FePO4 (ferric orthophosphate) (C2/m, No. 12), (110) face, from the bulk band edges by ML-r2SCAN -> ionisation energy 7.44 eV
Na3ScSi6S15 (C2/m, No. 12) by ML-r2SCAN -> formation energy -1.07 eV/atom
Ge/SiGe (Ge content 43.75%) (substrate: InP(001)) by ML-HSE06+SOC (remark: this method failed a lab check) -> valence-band edge of the first layer above that of the second layer 0.31 eV
Pb(111) on LiNbO3(11−20) (lithium niobate structure) by ML-r2SCAN+rVV10 with HSE06 band edges -> n-SBH 0.63 eV
ML GeS/Al(111) interface by ML-r2SCAN+rVV10 -> unrelaxed work of adhesion 0.58 J/m2
CoRh6Ga (Fdd2, No. 43) by ML-r2SCAN -> formation energy -0.14 eV/atom
Cu2CdSiTe2S2 (Fmm2, No. 42), point defect In(Cd) by ML-HSE06 (remark: further charges may be stable) -> (0/1−) defect level above the top of the valence band 0.84 eV
film of cubic LiBr(100) on cubic Si(110), fit 3 by ML-r2SCAN+rVV10 with HSE06 band edges -> valence-band edge of the film above that of the substrate -2.71 eV